KV$_{2}$AsO$_{8}$ [C2/m, #12], temperature: 300 by ML-r2SCAN meta-GGA -> κ$_{L}$ (avg., isotopically pure, 300 K, r2SCAN-BTE) 1.78 W/m·K
Na2ZnGeS4 [I-4], temperature: 300 by ML-r2SCAN meta-GGA -> κ$_{L}$ (avg., isotopically pure, 300 K, r2SCAN-BTE) 1.39 W/m·K
Ba$_{2}$Y$_{3}$As$_{3}$TeS [Cm, #8], temperature: 300 by ML-r2SCAN meta-GGA -> κ$_{L}$ (avg., isotopically pure, 300 K, r2SCAN-BTE) 3.3 W/m·K
ordered Mg$_{0.25}$Hg$_{0.25}$Zn$_{0.5}$Se [R3, #146] by ML-r2SCAN meta-GGA -> κ$_{L}$ (avg., isotopically pure, 300 K, r2SCAN-BTE) 2.13 W/m·K